# Estimates from a network trained on simulations for materials that may not exist (not first-principles results)

Task: estimate the ML-r2SCAN+rVV10 result for a two-layer GeTaO3F slab (remark: this method failed a lab check).
Answer: interlayer separation energy 0.431 J m⁻²

Q: What does ML-r2SCAN+rVV10 give for bilayer Li2CrSe4 (remark: this method failed a lab check)?
A: The interlayer separation energy is 0.302 J m⁻².

Q: What does ML-r2SCAN+rVV10 give for a two-layer Nb3TiTe6 slab (remark: this method failed a lab check)?
A: The interlayer separation energy is 0.380 J m⁻².

Task: estimate the ML-r2SCAN+rVV10 result for a two-layer AuLiCl4 slab (remark: this method failed a lab check).
Answer: interlayer separation energy 0.213 J m⁻²

Task: estimate the ML-r2SCAN+rVV10 result for a two-layer HfSe3 slab (remark: this method failed a lab check).
Answer: interlayer separation energy 0.339 J m⁻²

Q: What does ML-r2SCAN+rVV10 give for BL TiNBr (SG #59) (remark: this method failed a lab check)?
A: The interlayer separation energy is 0.245 J m⁻².

Task: estimate the ML-r2SCAN+rVV10 result for a two-layer TaSe2Br2 slab (remark: this method failed a lab check).
Answer: interlayer separation energy 0.231 J m⁻²

Q: What does ML-r2SCAN+rVV10 give for a two-layer Sr3In2Se5I2 slab (remark: this method failed a lab check)?
A: The interlayer separation energy is 0.252 J m⁻².

Q: What does ML-r2SCAN+rVV10 give for a two-layer LuBiTe3 slab (remark: this method failed a lab check)?
A: The interlayer separation energy is 0.283 J m⁻².

Q: What does ML-r2SCAN+rVV10 give for a two-layer VSe3 slab (remark: this method failed a lab check)?
A: The interlayer separation energy is 0.369 J m⁻².

Q: What does ML-r2SCAN+rVV10 give for a two-layer InOBr slab (remark: this method failed a lab check)?
A: The interlayer separation energy is 0.214 J m⁻².

Task: estimate the ML-r2SCAN+rVV10 result for bilayer InSb2S4Cl (remark: this method failed a lab check).
Answer: interlayer separation energy 0.412 J m⁻²

Task: estimate the ML-r2SCAN+rVV10 result for a two-layer MnAs2Te4 slab (remark: this method failed a lab check).
Answer: interlayer separation energy 0.332 J m⁻²

Task: estimate the ML-r2SCAN+rVV10 result for a two-layer CuTe2I slab (remark: this method failed a lab check).
Answer: interlayer separation energy 0.301 J m⁻²

Q: What does ML-r2SCAN+rVV10 give for a two-layer CrGeTe3 slab (remark: this method failed a lab check)?
A: The interlayer separation energy is 0.286 J m⁻².

Task: estimate the ML-r2SCAN+rVV10 result for a two-layer TiVSe4 slab (remark: this method failed a lab check).
Answer: interlayer separation energy 0.349 J m⁻²